These calculated values have been blurred a little, so none is exact

approximate HSE06 hybrid DFT gives a pair made of Li replacing Ga and Si replacing Ga in wurtzite GaN a binding energy (positive if they attract) (Li_Ga(-1) + Si_Ga(+1) → Li_Ga–Si_Ga(0)) of 0.87 eV.
approximate HSE06 hybrid DFT predicts that a pair made of N replacing O and Ta replacing Hf in ordered Hf0.5Zr0.5O2 [Pc] (long-range-ordered alloy) has a transition level above valence band (+2/0) of 1.3 eV.
approximate HSE06 hybrid DFT gives a pair made of N replacing O and Ti replacing Hf in monoclinic HfO2 [P2_1/c] a transition level above valence band (+2/-1) of 2.03 eV.
approximate HSE06 hybrid DFT gives Ge_{i} diffusion in diamond-cubic C (q=0, unpaired electrons: 2) (remark: If the spin changes on the way, to 0 unpaired electrons, the barrier in r2SCAN could be as low as 7.22 eV, or lower if opposite spins part; If the spin changes on the way, to 0 unpaired electrons, the barrier in HSE06 could be as low as 7.20 eV, or lower if opposite spins part) a migration barrier (in all three dimensions) of 7.61 eV.
approximate r2SCAN meta-GGA gives Ga_{i} diffusion in rhombohedral AlLaO3 (q=+3) a migration barrier (along [1 2 -1]) of 0.46 eV.
approximate HSE06 hybrid DFT gives In on Ge's site next to Sb on Ge's site in diamond-cubic Ge [Fd-3m] a binding energy (positive if they attract) (Fermi level at mid-gap) of 0.49 eV.
approximate HSE06 hybrid DFT predicts that Pd migration by the interstitial mechanism in CaF2 [Fm-3m] (fluorite-type, charge +2, unpaired electrons: 2) (remark: r2SCAN's barrier changed by -0.37 eV from the smaller supercell to the larger, so it may not be converged in the cell's size) has a migration barrier (in all three dimensions) of 2.18 eV.
approximate HSE06 hybrid DFT predicts that a pair made of Si replacing Ga and Te replacing P in zinc-blende GaP has a binding energy (positive if they attract) (Si_Ga(+1) + Te_P(+1) → Si_Ga–Te_P(+2)) of -0.85 eV.
approximate HSE06 hybrid DFT predicts that a pair made of Hf replacing Al and S replacing N in w-AlN has a binding energy (positive if they attract) (Fermi level at the conduction band's bottom) of 0.82 eV.
approximate HSE06 hybrid DFT predicts that a pair made of C replacing O and Mg replacing Zr in baddeleyite (ZrO2) has a transition level below conduction band (+4/+2) of 2.62 eV.
approximate HSE06 hybrid DFT predicts that a pair made of Al replacing Mg and Sc replacing Mg in MgO [Fm-3m] has a transition level above valence band (+2/+1) of 5.91 eV.
approximate HSE06 hybrid DFT gives an In-vacancy complex in diamond cubic Si (remark: the host may rearrange around v_Si(-2)) a binding energy (positive if they attract) (Fermi level at the conduction band's bottom) of 1.2 eV.
approximate HSE06 hybrid DFT predicts that a pair made of Sc replacing Si and Ti replacing Si in 4H-SiC has a transition level above valence band (0/-1) of 0.55 eV.
approximate HSE06 hybrid DFT predicts that Cu on Ga's site next to O on As's site in zinc-blende GaAs [F-43m] has a transition level above valence band (0/-1) of 0.28 eV.
approximate HSE06 hybrid DFT gives a pair made of a N-on-B antisite defect and a missing B atom in hexagonal BN (remark: N_B–v_B(+2) may not be converged) a transition level above valence band (+2/+1) of 1.51 eV.
approximate HSE06 hybrid DFT gives Al on Ge's site next to Al on Ge's site in α-quartz GeO2 [P3121] (remark: the host may rearrange around Al_Ge–Al_Ge(0)) a binding energy (positive if they attract) (between neutral defects) of 0.52 eV.
approximate HSE06 hybrid DFT gives a pair made of C replacing O and Si replacing Al in α-Al2O3 [R-3c] a transition level above valence band (+2/+1) of 2.7 eV.
approximate r2SCAN meta-GGA gives Pt_{i} diffusion in zinc-blende InP (q=0) a migration barrier (in all three dimensions) of 1.39 eV.
approximate HSE06 hybrid DFT gives Hf on Si's site next to N on O's site in alpha-quartz SiO2 [P3221] a transition level above valence band (+2/+1) of 1.31 eV.
approximate r2SCAN meta-GGA predicts that Ca_{i} diffusion in zinc-blende ZnTe (q=+2) has a migration barrier (in all three dimensions) of 1.34 eV.
approximate HSE06 hybrid DFT predicts that a pair made of O replacing N and an interstitial H atom in β-Si3N4 [P6_3/m] (remark: the host may rearrange around O_N(-1)) has a binding energy (positive if they attract) (O_N(-1) + H_i(-1) → O_N–H_i(-2)) of -0.26 eV.
approximate HSE06 hybrid DFT predicts that a pair made of Sn replacing Ge and a missing Si atom in zinc-blende Si0.5Ge0.5 (long-range-ordered alloy) has a transition level above valence band (0/-1) of 0.42 eV.
approximate HSE06 hybrid DFT predicts that a pair made of F replacing O and La replacing Zr in zircon-type ZrSiO4 (remark: F_O–La_Zr(-2) has rearranged away from the named sites; the host may rearrange around F_O–La_Zr(-2); the host may rearrange around F_O(-1)) has a binding energy (positive if they attract) (Fermi level at the host's own trapped electron's level) of 0.18 eV.
approximate r2SCAN meta-GGA predicts that vacancy-mediated Ge diffusion on the Ga sublattice in zinc-blende GaSb (q=-2) has a migration barrier (in all three dimensions) of 1.66 eV.